A fitted model's guesses (not calculations).

Q: What does an ML model of a dielectric-dependent hybrid + spin-orbit coupling give for the junction between BaHfₓGe₁₋ₓO₃ (x = 0.75) and SrSnₓTi₁₋ₓO₃ (x = 0.75) on PbHfO₃(001) (remark: this method failed a lab check)?
A: The conduction band offset Ec(SrSn₀.₇₅Ti₀.₂₅O₃) − Ec(BaHf₀.₇₅Ge₀.₂₅O₃) is -1.04 eV.

Q: What does ML-DFT-r2SCAN give for MgY₂O₄ (No. 62) (remark: without LO-TO splitting)?
A: The maximum zone-center phonon frequency (no LO-TO splitting) is 754 1/cm.

Q: What does ML-r2SCAN+rVV10 with HSE06 band edges give for Zr-terminated SrZrO₃ (101) covered by Mg (0001)?
A: The Schottky barrier to the conduction band is 1.02 eV.

Task: estimate the ML-DFT-r2SCAN result for Ba₂Ge₅N₈ (No. 31).
Answer: electronic contribution to the dielectric constant 5.13